At the ML-r²SCAN with HSE06's shift level, glassy TaHfAlOx (Ta:Hf:Al = 82:13:5) (remark: a learned potential made the glass; this method failed a lab check) shows an estimated optical gap E_opt from Tauc extrapolation of 4.7 eV.

According to ML-r²SCAN+rVV10, Fm-3m GeTe(100) on R3m InSe(0001) (remark: this method failed a lab check) has an ideal work of separation of 0.3 J/m^2.

At the ML-HSE06 level, the (100) surface of RbNiF3 [I4mm] (from the bulk band edges) shows a valence band maximum below the vacuum level of 7.6 eV.

At the ML-r²SCAN level, Ta2Re2ZrY(001) [C2/m] shows a work function of 2.9 eV.

At the ML-PBEsol level, Re2GeMn2(105) [I4/mmm] shows a surface energy γ of 2.4 J/m^2.

At the ML-r²SCAN level, HgMg2Br6(110) [P4_2/mnm] shows a valence band maximum below the vacuum level of 7.2 eV.

According to ML-HSE06, ZnBaCs2P2O8 [I-4] has a high-frequency dielectric constant of 2.6.

According to ML-r²SCAN, RuCa3Br4 [Pnma] has a bulk modulus of 21 GPa.

At the ML-r²SCAN+rVV10 level, glassy ZnInWSnOx (Zn:In:W:Sn = 32:31:26:11) (remark: a learned potential made the glass) shows a formation energy of -1.9 eV/atom.

At the ML-r²SCAN+U level, RuNi2Al2TiSc2O12 [P2_1] shows a shear elastic modulus of 94 GPa.

At the ML-r²SCAN with HSE06 band edges level, YPb2 in contact with 4H-SiC(0001) (remark: this method failed a lab check) shows an electron barrier height of 1.4 eV.

At the ML-r²SCAN with HSE06 band edges level, RhGe in contact with N-terminated diamond(110) (remark: this method failed a lab check) shows an electron barrier height of 2.4 eV.

At the ML-r²SCAN with HSE06's shift level, amorphous Si68Sn21Cu11 oxide (remark: a learned potential made the glass; this method failed a lab check) shows an estimated optical gap E_opt from Tauc extrapolation of 4.3 eV.

At the ML-r²SCAN+rVV10 level, Fm-3m Ir(111) on P-62m Pd2Si(10-10) (remark: this method failed a lab check) shows an ideal work of separation of 4.1 J/m^2.

According to ML-HSE06, As2N6H10S [P2_1/c] has an estimated electronic band gap of 4.5 eV.

According to ML-r²SCAN+rVV10, Fm-3m PrH2(111) on I41md NbP(101) (remark: this method failed a lab check) has an ideal work of separation of 2.3 J/m^2.

According to ML-r²SCAN, KInS2 [I-42d] has a high-frequency dielectric constant ε_∞ (r2SCAN) of 4.2.

At the ML-HSE06 + spin-orbit coupling level, In0.1875Ga0.8125As0.3125Sb0.6875/Ge on Si0.75Ge0.25(110) (remark: this method failed a lab check) shows an E_c(second layer) - E_c(first layer) of 0.2 eV.

At the ML model of an optimally tuned hybrid with spin-orbit coupling level, Rb4VInBi2O9 [C222] shows an estimated electronic band gap of 4.4 eV.

According to ML-r²SCAN, W3Ni2SrBa6O18 [P-3m1] has an average electron effective mass of 2.3 m_0.

At the ML-r²SCAN level, a dilute Se solute in Sn [I41/amd] shows a solution enthalpy referenced to the pure solute element of -0.2 eV.

According to ML-r²SCAN+rVV10, a Pt(111) contact to ZrS3 monolayer has a rigid work of separation of 1.4 J/m^2.

According to ML-r²SCAN+rVV10, amorphous C71Sr29 oxynitride with 10% N (remark: a learned potential made the glass) has a formation energy of -2.3 eV/atom.

According to ML-r²SCAN+rVV10, glassy Hf-Si-O-N (cation ratio Hf:Si = 67:33, N/(N+O) = 0.12) (remark: a learned potential made the glass) has a density of 7.3 g cm⁻³.